{"formula": "SnCdMgSe4", "sg": "Ama2", "xc": "ML-r²SCAN+rVV10", "K0 [GPa]": 33.5}
{"formula": "Tb2Ir3Si", "sg": "P63/mmc", "xc": "ML-HSE06", "remark": "4f levels left out", "predicted VBM–CBM gap [eV]": 0.00}
{"formula": "Bi2S3", "sg": "Fddd", "xc": "ML-r²SCAN and r²SCAN+rVV10", "static k value": 63.1}
{"formula": "Ca6Mg5Si2W2N14", "sg": "P21", "xc": "ML-r²SCAN", "static k value": 12.8}
{"formula": "ZnAu4Mg2Ca", "sg": "R-3m", "xc": "ML-r²SCAN", "predicted VBM–CBM gap [eV]": 0.00}
{"formula": "CoNbO3F", "sg": "C2/m", "case": "(20-1) surface, from the bulk band edges", "xc": "ML-r²SCAN", "ionization energy [eV]": 6.70}
{"formula": "Fm-3m RbF(100) on Ia-3 AgSbF6(100)", "xc": "ML-r²SCAN+rVV10 with HSE06 band edges", "band offset VBM(RbF) − VBM(AgSbF6) [eV]": -0.30}
{"formula": "P4/nmm BiOI(001) on P63/mmc InSe(0001)", "xc": "ML-r²SCAN+rVV10 with HSE06 band edges", "band offset VBM(BiOI) − VBM(InSe) [eV]": -1.31}